At the ML-r2SCAN meta-GGA level, a (10$\bar{1}$0) slab of Gd2Co7-type Th$_{2}$Co$_{7}$ shows a γ$_{surf}$ of 1.71 J/m2.